Machine-learning estimates, not calculations

Compound	System	Method	Result
4H-SiC	1NN complex of an interstitial K atom with the B-on-C substitution	ML-HSE06	Fermi-level-dependent binding energy at the conduction band's bottom 0.83 eV
polar orthorhombic HfO2	P substituting for Hf with S occupying one O site as its nearest neighbour	ML-estimated HSE06	binding energy for P_Hf(+1) + S_O(0) → P_Hf–S_O(+1) 1.69 eV